Predictions of a model fitted to DFT (not simulated directly)

With ML-r2SCAN+rVV10, we obtain for HfNBr in bilayer form (remark: this method failed a lab check) an interfacial work of separation of 0.254 J m-2.
With ML-r2SCAN, we obtain for LaAgZn11 (P-3m1) a shear modulus of elasticity of 47.2 GPa.